Surrogate-model predictions

With ML-predicted HSE06, we obtain for the Ca-Zn pair (Ca_Sn–Zn_Sn) in rutile SnO2 (P4_2/mnm, No. 136) (remark: shallow levels aren't counted) a (−/2−) double acceptor level below the conduction band of 1.27 eV.

With ML-estimated HSE06, we obtain for La on Al's site next to S on O's site in θ-Al2O3 (C2/m) (remark: shallow levels aren't counted) a (3+/2+) triple donor level below the conduction band of 6.1 eV.